## a-Y0.48Al0.4Hf0.12O1.56
ML-DFT-r2SCAN results
remark: a learned potential made the glass
static relative permittivity ε_r: 15.0

## a-Nb0.56Al0.44O2.06
ML-DFT-r2SCAN results
remark: a learned potential made the glass
static relative permittivity ε_r: 15.1

## a-Zn0.65S0.19As0.16
ML-DFT-r2SCAN results
remark: a learned potential made the glass
static relative permittivity ε_r: 16.5

## amorphous zirconium aluminum tantalum yttrium oxynitride (Zr0.48Al0.2Ta0.19Y0.13O0.847N0.722)
ML-DFT-r2SCAN results
remark: a learned potential made the glass
static relative permittivity ε_r: 23.7